| Crystal | Method | Remark | Static relative permittivity |
|---|---|---|---|
| amorphous Al₁₉.₁Mg₁₃Ta₈.₅O₅₂.₃N₇.₁ | ML-r2SCAN | a learned potential made the glass | 11.7 |